# ML estimates for real and hypothetical materials

We ran ML-r²SCAN+rVV10 on glassy Ge$_{26}$S$_{11}$Sb$_{14}$Te$_{49}$ (remark: a learned potential made the glass) and found that its dens. is 5.28 g/cm³.
When MgHg3Rh4Se2S8 (space group P-3m1) (at 300 K) is calculated with ML-r²SCAN+rVV10, the isotopically pure lattice thermal conductivity is 3.9 W/m-K.
When La$_4$Ag$_3$Sb$_8$ (space group P$\bar{4}$m2, #115) is calculated with ML-r²SCAN+rVV10, the predicted energy band gap is 0.00 eV.
When CsNiCr$_2$O$_8$ (space group P$\bar{1}$, #2) is calculated with ML-r²SCAN+U, the K$_0$ is 28.3 GPa.
When glassy Hf$_{0.49}$Nb$_{0.33}$Ge$_{0.18}$O$_{2.165}$ is calculated with ML-r²SCAN+rVV10 (remark: a learned potential made the glass), the Young's modulus E is 101 GPa.
We ran ML-r²SCAN with HSE06's shift on glassy Hf$_{0.51}$Al$_{0.36}$Ta$_{0.13}$O$_{1.885}$ (remark: a learned potential made the glass; this method failed a lab check) and found that its predicted Tauc band gap is 5.12 eV.
When Mo3Ge on Si(001), with segregated B is calculated with ML-r²SCAN with HSE06 band edges (remark: this method failed a lab check), the n-type SBH is 0.51 eV.
When Cs2SnO2 (space group Ccc2) is calculated with ML-r²SCAN+rVV10, the predicted energy band gap is 1.88 eV.
We ran ML-HSE06 on Rb$_2$Sr(SeO$_3$)$_2$ (space group P312, #149) and found that its predicted energy band gap is 5.68 eV.
We ran an ML model of a dielectric-dependent hybrid+SOC on the interface of BaHf$_{0.75}$Ti$_{0.25}$O$_3$ with CaZr$_{0.75}$Ti$_{0.25}$O$_3$, (001) orientation, at the in-plane lattice constant of SrZr$_{0.5}$Ti$_{0.5}$O$_3$ (remark: this method failed a lab check) and found that its conduction band lineup (CaZr$_{0.75}$Ti$_{0.25}$O$_3$ measured from BaHf$_{0.75}$Ti$_{0.25}$O$_3$) is 0.32 eV.
When MAX-phase Ti$_2$GaN(0001) on a β-Mo$_2$N(001) substrate is calculated with ML-r²SCAN+rVV10 (remark: this method failed a lab check), the work of interfacial separation is 4.62 J m⁻².
We ran ML-r²SCAN with HSE06 band edges on substitutional Sn on the Ge site in Dy$_3$CuGeSe$_7$ (space group P6$_3$, #173) (in the growth limit that most favours this defect) (remark: further charges may be stable) and found that its formation energy (E$_F$ = E$_g$/2) is 0.56 eV.
We ran ML-r2SCAN on paired Ti-on-In and In-on-Ti antisites in Ti$_3$In$_3$N (space group Fd$\bar{3}$m, #227) (charge: 0) and found that its formation energy of a pair of neighbouring anti-site defects is 1.85 eV.
We ran ML-r²SCAN on a learned potential's paths on Zn migration by the interstitial mechanism in Zn3Ge (space group Pm-3n) (path: the easiest) and found that its diffusion barrier is 0.05 eV.
We ran ML-r2SCAN on MnPd$_2$Cd (space group I4/mmm, #139) and found that its electrical resistivity at 300 K is 8.9 μΩ-cm.
When glassy Si$_{0.46}$Sr$_{0.45}$Ti$_{0.09}$O$_{1.55}$ is calculated with ML-HSE06 (remark: a learned potential made the glass), the predicted gap with tail states is 4.78 eV.